Surrogate-model predictions

Ti2C(110) [Fd-3m] on a ScAlO3(100) [Pnma] substrate | surrogate r2SCAN+rVV10 (remark: this method failed a lab check: work of separation) | work of separation W_sep: 2.24 J/m^2
Na(110) bonded to ReB2(11−20) | surrogate r2SCAN+rVV10 (remark: this method has passed no lab check, and failed one on pairs that react) | work of separation W_sep: 1.83 J/m^2